Surrogate-model predictions

SiC (F-43m), Ni migration by the interstitial mechanism, 3C, charge +2
functional: surrogate r²SCAN
migration barrier: 2.83 eV

hexagonal WSe2 (tungsten diselenide) (P63/mmc), indium hopping between interstitial positions, bulk 2H, charge state +1
functional: estimated r²SCAN
migration barrier: 1.58 eV